Machine-learning estimates, not calculations

Ni₂Si(101) grown on Ru(0001) by ML-estimated r²SCAN+rVV10 → separation work 4.64 J/m²
I4/mcm TiSb2(110) on P-3m1 HfS2(0001) by ML-estimated r²SCAN+rVV10 (remark: this method failed a lab check: work of separation) → separation work 0.31 J/m²